Estimates, from a fitted model

compound | ML-estimated Vickers hardness H_V [GPa]
Ru2CeO6 = 9.6
EuO6 = 2.70
HgSb4Se8 = 0.81
Ti0.2Al0.8N = 19.9
Zn4Gd = 2.74
Ti0.9W0.1C = 31.4
Pd0.9Ru0.1S2 = 3.51
Mg2IrO = 7.0
GaTaB = 10.7
orthorhombic Mn3B7 (space group Cmcm) = 18.5
Tl9TbSe6 = 0.83
orthorhombic ZnV (space group Cmcm) = 2.76
Lu3Na5NbO12Ta = 6.1
W0.02Mo0.98N0.94 = 28.1
hexagonal GaTi6GeC4 (space group P6_3/mmc) = 4.39
Ta0.9Re0.1 = 4.19